formula & symmetry & method & remark & result \\
\hline
ScHfW3C5 (11-20) surface & P3m1 & ML-r2SCAN meta-GGA & - & work function Φ 4.22 eV \\
platinum(001)/lithium niobate (11−20) & - & ML-r2SCAN+rVV10 & this method failed a lab check & W_sep 1.17 J m⁻² \\
lead titanate/BiGaxIn1−xO3 (x = 0.5) interface, coherently strained to (001)-oriented LSAT & - & an ML model of a dielectric-dependent hybrid + SOC & this method failed a lab check & conduction band offset ΔEc (positive if lower in the first layer) 0.94 eV \\
ZrPtGa2 (041) surface & Cmcm & ML-r2SCAN meta-GGA & - & work function Φ 4.13 eV \\